# Learned estimates of DFT results for materials that may not exist

[ML-r²SCAN] Sc2Te4Zn (P-42m): electronic dielectric constant = 8.8
[ML-r2SCAN+rVV10 and HSE06] Ca5Cd5S2Se8 (Imm2): electronic dielectric constant = 5.51
[ML-r2SCAN+U and HSE06] AlCrO3 (C2/c): electronic dielectric constant = 3.68
[ML-r²SCAN] KSbS3 (P21): electronic contribution to the dielectric constant from r2SCAN = 5.28
[ML-r²SCAN] LiMgCdInS4 (I-4): electronic contribution to the dielectric constant from r2SCAN = 4.59
[ML-r²SCAN] Ag2BaGeO2Se2 (C2): electronic contribution to the dielectric constant from r2SCAN = 5.62
[ML-HSE06] Ge2N4Ti (R-3m): electronic dielectric constant = 6.48
[ML-r²SCAN] Cs2MgI3Br (I4/mmm): electronic dielectric constant = 3.16